FeHf6Cu in Cmmm
functional: ML-r2SCAN
plasma frequency: 2.7 eV

amorphous Ge20Sn12Se28Te40
functional: ML-r²SCAN+rVV10
remark: a learned potential made the glass
density: 5.2 g/cm³

CoAs2F12 in R3
functional: ML-r²SCAN and r²SCAN+rVV10
static permittivity: 4.2

CaBe8N6 in C2/m
functional: ML-r2SCAN
shear modulus: 148 GPa

Mn5Pd6In in P2/m, single Pd ↔ Mn site swap, charge: 0
functional: ML-r2SCAN
energy to exchange two nearby atoms: 0.3 eV

ScPt3(100)/ZnGeAs2(100) contact
functional: ML-r²SCAN+rVV10 with HSE06 band edges
remark: this method failed a lab check
electron barrier: 0.8 eV

Ba2BN2Br in R-3m
functional: ML-r2SCAN
electronic permittivity: 3.5

a-In61Si9Te30 (at.%)
functional: ML-r²SCAN+rVV10
remark: a learned potential made the glass
density: 6.0 g/cm³

Bi(0001)/1L-Bi2Te3 contact
functional: ML-r²SCAN+rVV10 with HSE06 band edges
remark: this method failed a lab check
electron barrier: -0.7 eV

ClCo2Pt in Cmcm
functional: ML-PBEsol
energy of formation: -0.1 eV per atom

Ca2FeSbO6 (101) in I4/m, from the bulk band edges
functional: ML-HSE06
ionization potential: 5.6 eV

C16H11PO2 in P-1
functional: ML-r²SCAN+rVV10
mean electron mass: 6 electron masses